Surrogate-model predictions

Compound	Functional	Remark	Result
CoAl(110)/sinoite-type Si2N2O(110) stack	ML-r²SCAN+rVV10	this method failed its lab check	reversible work per unit area to separate the interface into two free surfaces 1.91 J/m²
orthorhombic IrGe(001)/hexagonal ZnO(11-20) interface	ML-r²SCAN+rVV10	this method failed a lab check: work of separation	work per unit area to separate the interface into two free surfaces 1.67 J/m²
Ga(010)/rock salt-type NaCl(110) stack	ML-r²SCAN+rVV10	this method failed a lab check: a work of adhesion's change between two substrates	reversible work per unit area to separate the interface into two free surfaces 0.33 J/m²
P6322 BaAl2O4(0001) on R3m ZrCl2(0001)	ML-r²SCAN+rVV10	-	work per unit area to separate the interface into two free surfaces 0.24 J/m²
orthorhombic Pd2B(010)/tetragonal Pd4S(100) interface	ML-r²SCAN+rVV10	-	work per unit area to separate the interface into two free surfaces 3.18 J/m²
3C-Ag(110)/trigonal MgAl2C2(0001) interface	ML-r²SCAN+rVV10	this method failed a lab check: work of separation	work per unit area to separate the interface into two free surfaces 1.58 J/m²
Ca(111)/rock salt-type ZrC(001) stack	ML-r²SCAN+rVV10	this method has passed no lab check, and failed one on pairs that react	reversible work per unit area to separate the interface into two free surfaces 1.69 J/m²
delafossite PtCoO2(01-12)/monoclinic Ta2Se3(10-1) interface	ML-r²SCAN+rVV10	-	work per unit area to separate the interface into two free surfaces 0.68 J/m²
P4/nmm InBi(102) on Pm-3m VIr3(111)	ML-r²SCAN+rVV10	-	work per unit area to separate the interface into two free surfaces 2.15 J/m²
tetragonal Ni3P(110)/tetragonal Cu2HgSiTe4(001) interface	ML-r²SCAN+rVV10	this method failed a lab check: work of separation	work per unit area to separate the interface into two free surfaces 1.12 J/m²
Fm-3m TiC(100) on Pnma LaGaO3(100)	ML-r²SCAN+rVV10	this method failed a lab check: work of separation	work per unit area to separate the interface into two free surfaces 1.43 J/m²
trigonal Ag2F(01-11)/hexagonal YGa2(0001) interface	ML-r²SCAN+rVV10	-	work per unit area to separate the interface into two free surfaces 3.31 J/m²
P-Ti3AlC(100)/rhombohedral KDyS2(0001) interface	ML-r²SCAN+rVV10	this method failed a lab check: work of separation	work per unit area to separate the interface into two free surfaces 0.31 J/m²
tetragonal TiGa3(101)/chalcopyrite AgGaTe2(110) interface	ML-r²SCAN+rVV10	this method failed a lab check: work of separation	work per unit area to separate the interface into two free surfaces 1.31 J/m²
cubic Fe(100)/monoclinic As2Te3(001) interface	ML-r²SCAN+rVV10	this method failed a lab check: work of separation	work per unit area to separate the interface into two free surfaces 2.46 J/m²
Pm-3m NbO(100) on R-3m HgIn(10-14)	ML-r²SCAN+rVV10	-	work per unit area to separate the interface into two free surfaces 2.39 J/m²